Predictions of a model fitted to DFT for known or invented materials.

| compound | space group | case | theory | ionization potential [eV] |
|---|---|---|---|---|
| Cd5TeS4 | I-4 | (210) surface | ML-r2SCAN+rVV10 | 6.01 |